To the reader: each result here is what a machine-learned model estimates the named functional would give, not a calculation or measurement. Some random noise has been added.

What does estimated r2SCAN meta-GGA give for the interface segregation energy (lowest-energy interface site minus semiconductor bulk site) of one As atom in place of a host Si atom at the boundary between silicon(111) and a film of BeAu (remark: an idealized interface)? -0.57 eV.
With exchange and correlation described by estimated r2SCAN meta-GGA, the segregation energy per atom (most stable interface position minus a position inside the semiconductor) for the N-on-Si substitution at the interface of silicon(110) with an overlayer of TaNi$_2$Ga (remark: an idealized interface) is about -2.36 eV.
Next is As at a site normally held by Ge at the buried interface of nickel monosilicide-covered germanium(110) (remark: an idealized interface), where estimated r2SCAN meta-GGA puts the interfacial segregation energy (energy at the preferred interface site, taking the semiconductor interior as zero) at about -1.1 eV.
Q: What is the estimated r2SCAN meta-GGA segregation energy per atom (most stable interface position minus a position inside the semiconductor) for an interstitial vanadium atom where V$_3$Ir meets silicon(001) (remark: an idealized interface)? A: -2.83 eV.
